Neural-network predictions (not calculations)

| Compound | Symmetry | System | Method | Remark | Result |
|---|---|---|---|---|---|
| Y2GdSc2 | C2/c | - | ML-r2SCAN | - | rms band velocity at the Fermi level 1.76 ×10⁵ m/s |
| LaCe<sub>3</sub>Sn<sub>8</sub>Ge<sub>2</sub>Pt<sub>2</sub> | Amm2, No. 38 | - | ML-r2SCAN | - | Im ε<sub>inter</sub> at ħω = 3 eV 15.4 |
| UNb<sub>2</sub> | Fd-3m, No. 227 | - | ML-r2SCAN | - | transverse elastic wave velocity v<sub>t</sub> 1.89 km/s |
| Nb<sub>3</sub>Ca<sub>4</sub>Ba<sub>2</sub>O<sub>12</sub> | I4/mmm, No. 139 | - | ML-r²SCAN+rVV10 | - | bulk modulus under hydrostatic loading 142 GPa |
| Cu<sub>3</sub>Au<sub>4</sub>V | I4/mmm, No. 139 | - | ML-r2SCAN | - | reflectance at 633 nm 66.2 % |
| Pt<sub>4</sub>HfBa<sub>2</sub>Ge<sub>3</sub> | P-4m2, No. 115 | - | ML-r2SCAN | - | L* value 72.6 |
| Mg3IrO5 | Pmn21 | neutral Ir vacancy | ML-r2SCAN | - | net magnetic moment of the vacancy supercell relative to the pristine supercell 1.827 μB |
| ZnGeAsP | Cc, No. 9 | - | ML-r2SCAN | - | VB1–VB2 splitting 0.031 eV |
| Al<sub>2</sub>Y<sub>5</sub>O<sub>2</sub> | Imma, No. 74 | - | ML-r2SCAN | - | atomic volume 22.1 Å3/atom |
| Rh<sub>7</sub>Ga<sub>16</sub>Lu<sub>7</sub>BaO<sub>46</sub> | R-3, No. 148 | - | ML-r2SCAN | - | E 218 GPa |
| LaIr4Ge12 | C2/m | - | ML-r2SCAN | - | N(E<sub>F</sub>) with SOC 0.318 per eV per atom |
| Ru<sub>4</sub>MnTa<sub>3</sub> | P4/mmm, No. 123 | - | ML-r2SCAN | - | Im ε<sub>inter</sub> at ħω = 1.25 eV 26.5 |
| Al<sub>4</sub>PtPd<sub>3</sub>Be<sub>2</sub> | P-4m2, No. 115 | - | ML-r2SCAN | - | localized surface plasmon resonance quality factor −ε<sub>1</sub>/ε<sub>2</sub> at 633 nm 0.82 |
| AlAgYGd | P-43m, No. 215 | - | ML-r2SCAN | - | Im ε<sub>inter</sub> at ħω = 0.5 eV 52 |
| Ba4AgSr | C2/c | - | ML-r2SCAN | - | Im ε<sub>inter</sub> at ħω = 1 eV 25.7 |
| CoCaSiO<sub>4</sub> | Imma, No. 74 | - | ML-r²SCAN+U shifted to the HSE06 gap | - | refractive index in the long-wavelength limit 1.78 |
| Ca2InSb2PO11 | P-1 | - | ML-r2SCAN | - | band gap pressure coefficient 58 meV/GPa |
| MnSnP<sub>2</sub>S<sub>8</sub> | P-3, No. 147 | 300 K | ML-r2SCAN | - | specific-heat-weighted anharmonic phonon linewidth in percent of frequency 2.33 |
| Ta<sub>3</sub>NaO<sub>8</sub> | C2/c, No. 15 | - | ML-r2SCAN | - | polaronic binding energy of a conduction electron 231 meV |
| Y<sub>4</sub>SbSe<sub>2</sub> | R-3m, No. 166 | - | ML-r²SCAN+rVV10 | - | ρλ along the worst axis 67 ×10⁻¹⁶ Ω m² |
| MgInAl2 | P4/mmm | - | ML-r2SCAN | - | elastic stiffness constant C<sub>66</sub> 26.5 GPa |
| SnCrAuTe<sub>5</sub> | Cmmm, No. 65 | - | ML-r²SCAN+rVV10 | - | abs(P(E<sub>F</sub>)) 1.0 % |
| Ba6Sr2CaB6O18 | P4mm | - | ML-r²SCAN shifted to the HSE06 gap | - | direct absorption onset at α = 1 μm⁻¹ 6.19 eV |
| holmium monosilicate | C2/c, No. 15 | - | ML-r²SCAN and HSE06 | - | ionic dielectric constant ε<sub>ion</sub> 7.3 |
| Sn(100) on BaWO4(101) (scheelite structure) | - | - | ML-r²SCAN+rVV10 | this method failed a lab check | W<sub>ad</sub> (capped at 2γ_metal) 0.356 J/m^2 |
| CaLa2PdIn3P2 | Amm2 | - | ML-r2SCAN | - | 700–1350 nm absorption cross section per volume of a sphere in water in the small-particle limit 5.08 μm²/μm³ |
| Bi<sub>4</sub>Y<sub>2</sub>Se<sub>7</sub>SBr<sub>2</sub> | P-1, No. 2 | - | ML-r2SCAN | - | elastic stiffness constant C<sub>12</sub> 21 GPa |
| TaUSrO<sub>6</sub> | P-31c, No. 163 | - | ML-r²SCAN+U shifted to the HSE06 gap | - | ν<sub>d</sub> 35.7 |
| V2Cu6AsP2Rh2 | Pnma | - | ML-r2SCAN | - | rms band velocity at the Fermi level 2.44 ×10⁵ m/s |
| Ti<sub>2</sub>GeO<sub>6</sub> | Cc, No. 9 | - | ML-r²SCAN shifted to the HSE06 gap | - | direct absorption onset at α = 1 μm⁻¹ 4.73 eV |
| LiF(100) (Fm-3m)/ScSe(100) (Fm-3m) stack | - | - | ML-r²SCAN+rVV10 | - | shortest interatomic distance across the interface 2.37 Å |
| CaRuIrSb2 | P3221 | - | ML-r2SCAN | - | Im ε<sub>inter</sub> at ħω = 1.5 eV 18.7 |